Estimates for ideal, clean interfaces

With surrogate r2SCAN+rVV10, we obtain for tetragonal MoO$_{2}$(001) on top of rhombohedral NaInS$_{2}$(10-14) (remark: this method failed a lab check: work of separation) a work of separation of 0.77 J/m².

Calculations on CrSi2-type NbGe$_{2}$(10-11) on top of tetragonal ZrSiSe(001) with surrogate r2SCAN+rVV10 yield a work of separation of 0.79 J/m².